Estimated by a model fitted to DFT

We ran ML-HSE06 on iodine hopping between interstitial positions in ZrO2 [No. 14] (monoclinic, q = -1) and found that its migration barrier is 1.84 eV.
When vanadium hopping between interstitial positions in Si2N2O [No. 36] (orthorhombic, q = 0) is calculated with surrogate r2SCAN, the migration barrier is 0.55 eV.
We ran surrogate r2SCAN on H migration by the interstitial mechanism in NiSi [Pnma] (orthorhombic) and found that its migration barrier is 0.5 eV.
When tin hopping between interstitial positions in LaAlO3 [No. 167] (rhombohedral, q = +4) is calculated with ML-estimated r2SCAN, the migration barrier is 2.16 eV.
When Ge migration by the interstitial mechanism in AlAs [F-43m] (zinc-blende, charge +4) is calculated with surrogate r2SCAN, the migration barrier is 1.96 eV.
We ran ML-predicted r2SCAN on V(N)-mediated Cu(N) diffusion in ZrN [No. 225] (rock-salt) and found that its migration barrier is 3.68 eV.
When tantalum hopping between interstitial positions in Cu2O [No. 224] (cuprite, q = +2) is calculated with ML-predicted r2SCAN, the migration barrier is 0.82 eV.
We ran estimated r2SCAN on nickel hopping between interstitial positions in Si [No. 227] (diamond-cubic, q = +1) and found that its migration barrier is 0.23 eV.
When iron hopping between interstitial positions in Si3N4 [No. 176] (β-phase, q = +2) is calculated with ML-r2SCAN, the migration barrier is 0.35 eV.
When In migration by the interstitial mechanism in WS2 [P63/mmc] (bulk 2H, charge +3) is calculated with ML-estimated HSE06, the migration barrier is 1.41 eV.
When copper hopping between interstitial positions in Al2O3 [No. 12] (θ-phase, q = +2) is calculated with ML-estimated HSE06, the migration barrier is 0.32 eV.
We ran surrogate r2SCAN on gold hopping between interstitial positions in ZnTe [No. 216] (zinc-blende, q = +1) and found that its migration barrier is 0.38 eV.
When N migration by the vacancy mechanism in SiC [F-43m] (3C, on Si's site, paired with a vacancy of Si, charge +1) is calculated with ML-predicted r2SCAN, the migration barrier is 6.69 eV.
We ran ML-predicted HSE06 on Hf migration by the vacancy mechanism in BeO [P63mc] (wurtzite, on Be's site, paired with a vacancy of Be, charge 0) and found that its migration barrier is 2.38 eV.
We ran ML-predicted r2SCAN on phosphorus hopping between interstitial positions in SiGe [No. 216] (ordered zinc-blende, q = +3) and found that its migration barrier is 1.05 eV.
When V(In)-mediated Ga(In) diffusion in In2O3 [No. 206] (bixbyite, q = -3) is calculated with ML-r2SCAN, the migration barrier is 2.09 eV.
When niobium hopping between interstitial positions in Y2O3 [No. 206] (bixbyite, q = +1) is calculated with ML-r2SCAN, the migration barrier is 2.06 eV.
We ran ML-estimated r2SCAN on nitrogen hopping between interstitial positions in Sc2O3 [No. 206] (bixbyite, q = +1) and found that its migration barrier is 1.73 eV.
When V(Hf)-mediated Be(Hf) diffusion in HfO2 [No. 29] (polar orthorhombic, q = -6) is calculated with ML-estimated r2SCAN, the migration barrier is 1.93 eV.
When nitrogen hopping between interstitial positions in SrTiO3 [No. 140] (tetragonal, q = +5) is calculated with ML-estimated HSE06, the migration barrier is 1.85 eV.
When P migration by the interstitial mechanism in ZnSe [F-43m] (zinc-blende, charge 0) is calculated with surrogate HSE06, the migration barrier is 0.68 eV.
We ran ML-predicted r2SCAN on cobalt hopping between interstitial positions in BN [No. 194] (hexagonal, q = 0) and found that its migration barrier is 0.16 eV.
When phosphorus hopping between interstitial positions in WSe2 [No. 194] (bulk 2H, q = +3) is calculated with ML-r2SCAN, the migration barrier is 1.44 eV.
When iron hopping between interstitial positions in HfZrO4 [No. 7] (ordered ferroelectric, q = 0) is calculated with ML-HSE06, the migration barrier is 1.5 eV.
We ran estimated r2SCAN on titanium hopping between interstitial positions in ZnO [No. 186] (wurtzite, q = +2) and found that its migration barrier is 1.14 eV.
We ran ML-r2SCAN on scandium hopping between interstitial positions in AlN [No. 186] (wurtzite, q = +3) and found that its migration barrier is 1.9 eV.
When S migration by the vacancy mechanism in ZrSiO4 [I41/amd] (zircon-type, on O's site, paired with a vacancy of O, charge 0) is calculated with estimated HSE06, the migration barrier is 4.15 eV.
We ran surrogate r2SCAN on V(Ta)-mediated Na(Ta) diffusion in TaN [No. 187] (WC-type) and found that its migration barrier is 3.54 eV.
We ran ML-predicted r2SCAN on Zr migration by the interstitial mechanism in CdTe [F-43m] (zinc-blende, charge 0) and found that its migration barrier is 1.04 eV.
When molybdenum hopping between interstitial positions in SnO2 [No. 136] (rutile, q = +1) is calculated with surrogate HSE06, the migration barrier is 1.34 eV.
We ran ML-HSE06 on vacancy-mediated vanadium diffusion on the germanium sublattice in Ge [No. 227] (diamond-cubic, q = -2) and found that its migration barrier is 1.24 eV.
When Mn migration by the interstitial mechanism in InGaZnO4 [P2/m] (ordered crystalline, charge 0) is calculated with ML-r2SCAN, the migration barrier is 0.41 eV.